| Compound | Space group | Method | Result |
|---|---|---|---|
| RbScAl₄NSbSe₅ | Cm | ML-r2SCAN+rVV10 | cohesive energy 4.38 eV per atom |
| BaCoGa₅ | P4/mmm | ML-r2SCAN meta-GGA | L* 82.9 |
| Fe16Mg7ZrBi16 | Pmm2 | ML-r2SCAN+rVV10 | highest magnetic moment on any atom 2.99 μB |
| RbBiP₂S₆ | P2₁ | ML-r2SCAN+rVV10 | predicted direct gap E_g^dir 2.64 eV |
| C₄H₈F₂O₆Sn₂S₂ | C2/c | ML-r2SCAN+rVV10 | SOC-corrected formation energy -0.94 eV per atom |
| Tl₅S₂Br | P4/ncc | ML-r2SCAN+rVV10 shifted to the HSE06 gap | optical absorption edge at 10 μm⁻¹ (direct transitions only) 2.16 eV |
| MnVHg | I4mm | ML-r2SCAN meta-GGA | E(lowest non-FM order) − E(FM) -247 meV per magnetic atom |
| TlCaInCl₆ | P312 | ML-r2SCAN+SOC | E_g (r2SCAN+SOC) 3.59 eV |
| Ge₄AuSi | R-3m | ML-r2SCAN meta-GGA | R at λ = 550 nm 47.8 % |
| Nb₃TeBr₄Cl₃ | P3m1 | ML-r2SCAN+rVV10 | m_e* along c 1.87 m_e |
| SrInSiSn₄Pt₄ | Cmmm | ML-r2SCAN meta-GGA | Re(ε) at 633 nm 1.3 |
| FePtInO₅ | Cc | ML-r2SCAN+U | predicted volume deformation potential of the band gap a_V -2.56 eV |
| AlGaAs (Al content 62.5%)/ZnSeTe (Te content 31.25%) on a (110) GaAs substrate | - | ML-HSE06+SOC | predicted E_g(first layer) 1.97 eV |
| Ba₅SrZn₆ | Cmmm | ML-r2SCAN meta-GGA | mean sound velocity v_m 1.99 km s⁻¹ |
| film of NiAl (110) on α-cristobalite-structured SiO₂ (101) | - | ML-r2SCAN+rVV10 | interfacial separation 2.58 angstrom |
| PtC₂S₂F₁₂ | I-43m | ML-r2SCAN meta-GGA | band gap E_g neglecting spin-orbit coupling (r2SCAN) 3.72 eV |